Estimates, from a fitted model

# room-temperature ML-estimated forbidden gap for CsSn$_{0.15}$Ge$_{0.85}$Br$_{3}$
value = '2.36 electron volts'
# room-temperature ML-estimated specific resistance for aluminum carbide (Al$_{0.95}$C$_{0.05}$)
value = '3.72 μΩ cm'
# room-temperature ML-estimated melting point for bismuth cesium telluride (BiCs$_{9}$Te$_{6}$)
value = '830 kelvin'
# room-temperature ML-estimated forbidden gap for Si$_{0.7}$Ge$_{0.3}$Se$_{2}$
value = '2.16 electron volts'
# room-temperature ML-estimated bulk modulus for Ba$_{6}$Ge$_{6}$S$_{19}$
value = '26.9 GPa'
# room-temperature ML-estimated forbidden gap for barium holmium indium selenide (Ba$_{2}$HoInSe$_{5}$)
value = '2.25 electron volts'
# room-temperature ML-estimated highest phonon frequency for ZnGeSb2 (space group I-42d)
value = '240 cm⁻¹'
# room-temperature ML-estimated volume per atom for EuCd intermetallic
value = '32 Å^3'
# room-temperature ML-estimated formation enthalpy for BeO$_{3}$Pb
value = '-1.89 eV/atom'
# room-temperature ML-estimated formation enthalpy for RuFO
value = '-1.53 eV/atom'